Estimated by a model fitted to DFT

Calculations on the 1NN complex of a single Zr atom replacing Hf with an interstitial Mn atom in monoclinic HfO2 (P21/c) with ML-HSE06 yield a binding energy of the neutral pair of 0.08 eV. Calculations on the carbon vacancy beside phosphorus in place of one silicon atom in 4H-SiC (P63mc) with ML-estimated HSE06 yield an energy released by the reaction P_Si(+1) + v_C(+2) → P_Si–v_C(+3) of -0.62 eV. With ML-predicted HSE06, we obtain for the Al_Si-Sr_Si pair in α-quartz SiO2 a binding energy for Al_Si(-1) + Sr_Si(0) → Al_Si–Sr_Si(-1) of 1.07 eV. With ML-HSE06, we obtain for an empty As lattice site with a vacancy left by a missing Ga atom as its nearest neighbour in CuAu-I ordered InGaAs2 (P-4m2) (an ordered alloy) a pair binding energy for a Fermi level at the valence band's top of 1.61 eV. With surrogate HSE06, we obtain for the P_O-Li_i pair in theta-Al2O3 a neutral-state association energy of 4.32 eV.